Surrogate-model predictions for real and hypothetical materials (not first-principles results):

Within ML-DFT (r2SCAN), Sr3Hf on amorphous HfSiO4 (remark: a learned potential made the glass; this method failed a lab check) is found to have an effective work function of 3.64 eV.

a crystalline Ir3Ni gate on amorphous HfO2 was studied in ML-DFT (r2SCAN) (remark: a learned potential made the glass; this method failed a lab check), where its effective work function equals 4.95 eV.

Within ML-DFT (r2SCAN), an AlTl gate on amorphous ZrO2 (remark: a learned potential made the glass; this method failed a lab check) is found to have an effective work function of 3.65 eV.

Within ML-DFT (r2SCAN), a largely disordered Rh3Y gate on amorphous Al2O3 (remark: a learned potential made the glass; this method failed a lab check) is found to have an effective work function of 4.12 eV.

Within ML-DFT (r2SCAN), an AlIr gate on amorphous HfSiO4 (remark: a learned potential made the glass; this method failed a lab check) is found to have an effective work function of 4.32 eV.

Within ML-DFT (r2SCAN), a crystalline NbTaN2 gate on amorphous HfO2, with 7 interfacial O atoms per nm² (remark: a learned potential made the glass; this method failed a lab check) is found to have an effective work function of 5.27 eV.

Within ML-DFT (r2SCAN), InW on amorphous HfO2 (remark: a learned potential made the glass; this method failed a lab check) is found to have an effective work function of 4.00 eV.

Within ML-DFT (r2SCAN), Lu3Si on amorphous HfO2 with 4.5 O/nm² between them (remark: a learned potential made the glass; this method failed a lab check) is found to have an effective work function of 3.35 eV.